Neural-network predictions for real and hypothetical materials

Mg2GaSbS2 (space group Cmc21), (100) surface by ML-r²SCAN+rVV10 => ionization potential 5.30 eV
(100) orthorhombic SnICl surface (space group Pmmn) by ML-r2SCAN meta-GGA => ionization potential 6.11 eV
(01-12) rhombohedral Mg3SbP surface (space group R-3) by ML-r2SCAN meta-GGA => ionization potential 4.54 eV
(110) CsCl-type KI surface by ML-r2SCAN meta-GGA => ionization potential 5.47 eV